# Values estimated by a neural network for possibly hypothetical materials (not first-principles results)

ML-r2SCAN run on orthorhombic P1 Si2 (Ama2, orthorhombic) finished: crystal binding energy relative to isolated atoms = 4.27 eV atom⁻¹
ML-r2SCAN run on tetragonal Be30 Ca3 Cu4 Y1 (P4₂/mmc, tetragonal) finished: crystal binding energy relative to isolated atoms = 3.73 eV atom⁻¹